ML estimates for known or invented materials (not first-principles results):

Formula	Symmetry	Method	Result
K2Mo3SeS3(30-1) surface	P1, No. 1	ML-r2SCAN meta-GGA	IP 3.61 eV
NiY2O4	I-4, No. 82	ML-HSE06, on the structure from r²SCAN+U	high-frequency dielectric constant 4.22